Learned estimates of DFT results for known or invented materials

Compound; Symmetry; Case; Theory; Remark; Result
a-Ta0.64Ba0.36O1.96; -; -; ML-DFT (r2SCAN); a learned potential made the glass; static dielectric constant 14.9
In0.75Ga0.25As0.8125Sb0.1875/In0.625Ga0.375P on InAs(001); -; -; ML-HSE06 with spin–orbit coupling; this method failed a lab check; electron barrier from the first layer into the second 0.42 eV
BaO-terminated BaSnO3 (001) (cubic perovskite type) covered by V (110); -; -; ML-r²SCAN+rVV10 with HSE06 band edges; -; electron barrier -0.74 eV
a-SiO2/a-HfO2 heterostructure with a ternary oxide interlayer of 50 cation% Al and 50 cation% Sn; -; -; ML-DFT (r2SCAN); "a learned potential made the glass; this method failed a lab check; the HfO2 is largely crystalline"; threshold shift 0.047 V
ZnCa(SO4)2; R-3, #148; -; ML-DFT (r2SCAN); -; mean electron mass 0.56 electron masses
Ni5Ti(PO4)6; R3; (10-11) surface; ML-DFT (r2SCAN); -; work function 7.05 eV
CeTh3C4; P4/mmm; (111) surface; ML-r²SCAN+rVV10; -; work function 2.68 eV
V2Na21B6; Fm-3m, #225; -; ML-DFT (r2SCAN); without LO-TO splitting; top optical phonon 762 cm⁻¹
amorphous tungsten yttrium oxynitride (W0.79Y0.21O1.179N1.004); -; -; ML-DFT (r2SCAN); a learned potential made the glass; static dielectric constant 18.2
Cs3Co3Ir4W2O24; P2/c; -; ML-DFT (r2SCAN); -; hole mass 5.7 m_e
RbMgH3; Pm-3m; -; ML-DFT (r2SCAN); -; energy of formation -0.31 eV per atom
Li2Te3(011); Pnma, #62; -; ML-r²SCAN+rVV10; -; ionization potential 4.80 eV